Values estimated by a neural network for real and hypothetical materials (not first-principles results):

| Compound | Space group | Case | Functional | Remark | Result |
|---|---|---|---|---|---|
| BaS5SrY2 | No. 12 | Sr on the Ba site (SrBa) | ML-DFT-HSE06 | further charges may be stable | E(1+/0) - E_VBM 0.0 eV |
| Cu7In4La4MnS28Sr8 | No. 2 | - | ML-r2SCAN+U | - | formation energy -1.6 eV per atom |
| HfPa8Tl7Hg2O30 | P-42m | - | ML-DFT-r2SCAN | - | bulk modulus B0 137 GPa |
| P42/mnm CrO2(110) on Pca21 HfO2(110) | - | - | ML-r2SCAN+rVV10 with HSE06 band edges | this method failed a lab check | barrier height ΦBn 4.2 eV |
| AuMn2Ni3S2Se6 | No. 8 | - | ML-DFT-HSE06 | - | predicted band gap Eg 0.0 eV |
| Pbca HfO2(011) on P-62m Au2Ge(10-10) | - | - | ML-r2SCAN+rVV10 | this method failed a lab check | ideal work of separation 1.2 J/m2 |
| HgMgS2Se2Zn2 | No. 122 | Li incorporated on the Hg sublattice (LiHg) | ML-DD-RSH-CAM | further charges may be stable | E(0/1−) - E_VBM 0.4 eV |
| Bi2Pd3Pt | No. 71 | - | ML-DFT-r2SCAN | - | bulk modulus B0 125 GPa |
| Ag2GeHgS4(110) slab | No. 82 | - | ML-DFT-r2SCAN | - | ionization potential (IP) 6.0 eV |
| Se0.6S0.23As0.17 glass | - | - | ML-r2SCAN with HSE06's shift | a learned potential made the glass; this method failed a lab check | predicted band gap energy by the Tauc method 1.6 eV |
| Hg2MgTe3 | No. 9 | Cl at an interstitial site (Cl_{i}) | an ML model of the study of a defect (r2SCAN+rVV10, against HSE06's band edges) | further charges may be stable | defect formation energy E_f (EF at midgap, most favorable chemical potentials) 1.7 eV |
| Al3Co3BPt2 | P-4m2 | - | ML-DFT-r2SCAN | - | plasma frequency ωp 3.5 eV |
| Ga2GeO5 | C2/c | - | ML-r2SCAN+U and HSE06 | - | high-frequency dielectric constant ε∞ 3.7 |
| Ba6H8S | No. 148 | - | ML-DFT-HSE06 | - | predicted band gap Eg 0.0 eV |
| Ni0.77Ge0.17Si0.06 glass | - | - | ML-r2SCAN+rVV10 | a learned potential made the glass | Young's modulus of elasticity 113 GPa |
| Al0.88Lu0.06La0.06Ox glass | - | - | ML-r2SCAN+rVV10 | a learned potential made the glass | formation energy -3.3 eV per atom |